Estimates for ideal, clean interfaces

ML-r2SCAN+rVV10 gives P2$_{1}$2$_{1}$2 Pd$_{7}$Se$_{4}$(010)/Fm$\bar{3}$m lead(100) a work of separation of 1.7 J/m². ML-r2SCAN+rVV10 gives Pm$\bar{3}$n Mo$_{3}$Ge(111)/P4/mbm rubidium tetrafluoroaluminate (100) (remark: this method failed a lab check: work of separation) a work of separation of 0.7 J/m². ML-r2SCAN+rVV10 gives P$\bar{3}$m1 Sb$_{2}$Te(0001)/C2/m aluminum niobate (20$\bar{1}$) (remark: this method failed a lab check: work of separation) a work of separation of 0.2 J/m². ML-r2SCAN+rVV10 gives P2$_{1}$/c tricalcium tungstate (001)/P4/nmm lanthanum oxyfluoride (100) a work of separation of 1.1 J/m². ML-r2SCAN+rVV10 gives Pm$\bar{3}$m trinickel silicide (110)/Fd$\bar{3}$m silicon(110) (remark: this method failed a lab check: work of separation) a work of separation of 4.4 J/m². ML-r2SCAN+rVV10 gives P$\bar{6}$2m tantalum nitride (10$\bar{1}$0)/Fd$\bar{3}$m zinc rhodium oxide (111) (remark: this method failed a lab check: work of separation) a work of separation of 4.2 J/m². ML-r2SCAN+rVV10 gives Fd$\bar{3}$m carbon(100)/Fm$\bar{3}$m strontium polonide (100) a work of separation of 0.8 J/m². ML-r2SCAN+rVV10 predicts that P4/mbm Nb3Si2(110) on Pnma LaYO3(100) (remark: this method failed a lab check: work of separation) has a work of separation of 2 J/m².